Compound	Space group	System	Theory	Remark	Result
Tl4InCl5	No. 20	-	ML-DD-r²SCANH with spin-orbit coupling	-	estimated band gap 3.14 eV
amorphous Si55Al38Sr7 oxide	-	-	ML-r2SCAN	a learned potential made the glass	estimated gap with tail states 4.54 eV
Si0.96875Sn0.03125/Si0.78125Ge0.21875 on Si0.5Ge0.5(001)	-	-	ML-HSE06 with spin–orbit coupling	this method failed a lab check	electron barrier from the first layer into the second 0.11 eV
Li6PbO5	No. 107	-	ML-r2SCAN	without LO-TO splitting	top optical phonon 636 cm-1
Mg3Be4Te7	No. 4	-	ML-r2SCAN	-	electronic permittivity 6.02
C12H18N4Pt6	No. 14	-	ML-HSE06	-	estimated band gap 2.23 eV
Y2O2(SiN2)	No. 147	-	ML-r2SCAN	-	hole mass 2.07 m_e
glassy P–Te–Se (6 at.% P, 12 at.% Te and 82 at.% Se)	-	-	ML-r²SCAN+rVV10	a learned potential made the glass	Young's modulus 13.1 GPa
Fe(110) on MgWO4(010) (wolframite structure)	-	-	ML-r²SCAN+rVV10 with HSE06 band edges	-	electron barrier 0.57 eV
LiY4AlGe2	No. 35	-	ML-r2SCAN	-	energy of formation -0.67 eV/atom
ZnSe/AlAsSb (Sb fraction 0.75) heterostructure grown on In0.375Al0.625As(001)	-	-	ML-HSE06 with spin–orbit coupling	this method failed a lab check	electron barrier from the first layer into the second 0.36 eV
SrKSF	No. 129	(1 0 0) face, from the bulk band edges	ML-HSE06	-	ionization energy 4.70 eV
V(110) in contact with CaWO4(112) (scheelite type)	-	-	ML-r²SCAN+rVV10 with HSE06 band edges	-	electron barrier 1.07 eV
Ba4ZnO	No. 129	-	ML-r2SCAN	-	plasma frequency 1.98 eV
Fe4AlGeO8	R3	-	ML-HSE06	-	estimated band gap 1.42 eV
CaZnP	No. 12	-	ML-r2SCAN	-	bulk modulus 58 GPa